## Y5Hf6Zr4Al12Cu5 (P-3m1)
ML-r²SCAN results
elastic constant (C33): 182 GPa

## Zr2Ni2Pd2InZn (P-4m2)
ML-r²SCAN results
elastic constant (C33): 182 GPa

## ScTi3Zn2 (P4mm)
ML-r²SCAN results
elastic constant (C33): 127 GPa

## Ca2FeInAsO3 (P4/nmm)
ML-r²SCAN results
elastic constant (C33): 115 GPa

## Ca8Nb (I4/mmm)
ML-r²SCAN results
elastic constant (C33): 27 GPa

## SmSI-type HfNCl
ML-r²SCAN+rVV10 results
elastic constant (C33): 50 GPa

## Sr5Pd2Al3Sn (P-6m2)
ML-r²SCAN results
elastic constant (C33): 63 GPa

## Hf12Ti8Si3As3C8 (P-6m2)
ML-r²SCAN results
elastic constant (C33): 307 GPa

## Y8InBi2Pt8 (P-6)
ML-r²SCAN results
elastic constant (C33): 142 GPa

## BaMgMnTe3 (Cmcm)
ML-r²SCAN+rVV10 results
elastic constant (C33): 60 GPa

## CaFe2F8 (C2/m)
ML-r²SCAN results
elastic constant (C33): 114 GPa

## RbMg2Cu2Br2Cl5 (P21/m)
ML-r²SCAN+rVV10 results
elastic constant (C33): 43 GPa

## CuFe6Ga5 (Cmmm)
ML-r²SCAN results
elastic constant (C33): 195 GPa

## Y3MgRhAl2Cu2 (Amm2)
ML-r²SCAN results
elastic constant (C33): 125 GPa

## BaPd3Si (Imma)
ML-r²SCAN results
elastic constant (C33): 127 GPa

## Rh2P (Pnma)
ML-r²SCAN results
elastic constant (C33): 312 GPa